Approximate values: calculated results with some random noise added.

In this work, the trap depth Ec − Et (2-/0) for Cl on O's site next to Zn on Al's site in α-Al2O3 (R-3c) (remark: at or just beyond a band edge in HSE06) at the approximate PBE0 level is 0.47 eV.
For a Si–Al defect pair (Si(N)–Al(Si)) in beta-trisilicon tetranitride (remark: Al_Si–Si_N(+4) may not be converged), the approximate HSE06 trap depth Ec − Et (2+/4+) is about 5.2 eV.
The entry for an O–O defect pair (O(N)–O(N)) in sinoite (disilicon dinitride oxide) (remark: the host may rearrange around O_N–O_N(-1)) records the approximate HSE06 trap depth Ec − Et (2-/1-) as 1.46 eV.
The approximate HSE06 trap depth Ec − Et (2-/1-) for a vacancy–N defect pair (V(Se)–N(Se)) in 2H-tungsten(IV) selenide (No. 194) (remark: N_Se–v_Se(-2) has its parts in two layers) is about 0.7 eV.
Next is a Si–Nb defect pair (Si(Zr)–Nb(Zr)) in monoclinic zirconium oxide (remark: some electrons of Nb_Zr–Si_Zr(-2) may be the host's own), where approximate HSE06 puts the trap depth Ec − Et (3-/2-) at 0.11 eV.
Within approximate HSE06, the trap depth Ec − Et (1-/0) for a N–N defect pair (N(O)–N(O)) in α-aluminium oxide comes to 4.8 eV.
In this work, the trap depth Ec − Et (0/1+) for a carbon divacancy (V(C)–V(C)) in 4H-carborundum (No. 186) at the approximate HSE06 level is 1.53 eV.
The short answer is that the approximate HSE06 trap depth Ec − Et (2-/1-) for a Ti–P defect pair (Ti(Mo)–P(S)) in 2H-molybdenum(IV) sulfide is 0.58 eV.
With exchange and correlation described by approximate HSE06, the trap depth Ec − Et (2-/1-) for an Al–Al defect pair (Al(Sn)–Al(Sn)) in rutile stannic oxide (No. 136) is 1.7 eV.
We consider a Ti–F defect pair (Ti(Hf)–F(O)) in monoclinic hafnium dioxide, for which the approximate HSE06 trap depth Ec − Et (1-/0) is about 0.59 eV.
The approximate HSE06 prediction for the trap depth Ec − Et (0/3+) of a Zr–N defect pair (Zr(La)–N(O)) in hexagonal lanthanum(III) oxide is about 3.2 eV.
System: a Cd–C defect pair (Cd(Ga)–C(N)) in wurtzite gallium(III) nitride (No. 186); functional: approximate HSE06; trap depth Ec − Et (1-/2+): 2.07 eV.
For a vacancy–Zn defect pair (V(In)–Zn(In)) in bixbyite indium sesquioxide (remark: Zn_In–v_In(-4) may not be converged), the approximate HSE06 trap depth Ec − Et (4-/1-) is about 0.02 eV.
For a S–S defect pair (S(C)–S(C)) in carbon (C) (No. 227), we find the approximate HSE06 trap depth Ec − Et (1+/2+) to be about 2.80 eV.
[approximate HSE06] The trap depth Ec − Et (0/2+) for Ti on Hf's site next to a vacancy of Hf in HfO2 (Pca21) (remark: Ti_Hf–v_Hf(+2) can rearrange into a lower defect; the host may rearrange around Ti_Hf–v_Hf(+2); the host may rearrange around Ti_Hf–v_Hf(0); Ti_Hf–v_Hf can rearrange into a lower defect) is 5.18 eV.
The trap depth Ec − Et (2-/1-) for a vacancy–C defect pair (V(N)–C(N)) in disilicon dinitride oxide (Si2N2O) (No. 36) (remark: C_N–v_N can rearrange into a lower defect), according to approximate HSE06, is 1.88 eV.
The approximate HSE06 number for the trap depth Ec − Et (1+/2+) of a Zn–N defect pair (Zn(In)–N(O)) in bixbyite indium sesquioxide is about 0.37 eV.
